- Au₂Zn₁₂MgSr₉ (space group #23): ML-DFT (r2SCAN) reflectance at a wavelength of 633 nm 66 %
- MgLiOF (space group #62): ML-DFT (r2SCAN) mean atomic volume 9.3 Å3/atom
- RhCr₃Ti₂₁N₂₄O (space group #221): ML-DFT (r2SCAN) lowest-energy plasmon 10 eV
- AlHg₂AuS₄ (space group #160): ML-DFT (r2SCAN) elastic stiffness C12 52 GPa
- MoCu₂O₄ (space group #2): ML-DFT (r2SCAN) maximum phonon gap 114 cm^-1
- Sb4Cl13F7 (space group P1): ML-hybrid DFT (HSE06) estimated smallest valence-to-conduction band separation at the same k-point 3.2 eV
- Ag3NbS4 (space group P-43m): ML-r2SCAN+rVV10 estimated slope of Eg versus the natural logarithm of volume -0.2 eV
- CoNa₂F₄ (space group #55): ML-DFT (r2SCAN) atomization energy per atom 4.1 eV/atom
- C10H13BiBr2O2 (space group P-1): ML-r2SCAN+rVV10 shifted to the HSE06 gap ideal solar cell efficiency η (thickness L = 0.5 μm, direct absorption) 0 %
- Ag₉ReGa₆Sr₉ (space group #59): ML-DFT (r2SCAN) reflectance at a wavelength of 550 nm 58 %
- ZnBa₃O₄ (space group #36): ML-r2SCANh, of the electrons alone, at long wavelengths double refraction 0.03
- ScY₂Te₂S₂ (space group #139): ML-r2SCAN+rVV10 imaginary part of the dielectric constant at a wavelength of 633 nm 2
- YMgAgGa (space group F-43m): ML-DFT (r2SCAN) imaginary part of the interband dielectric function at 0.75 eV 16
- Ag2BeGeS4 (space group I-4): ML-DFT (r2SCAN) infrared intensity IIR of the strongest IR-active phonon 1123 km/mol
- Hf₂Ni₂Sc (space group #139): ML-DFT (r2SCAN) maximum plasma energy ħω_p 4.1 eV
- Pd₃₀Ir₂Cr₃ (space group #2): ML-DFT (r2SCAN) atomization energy per atom 4.2 eV/atom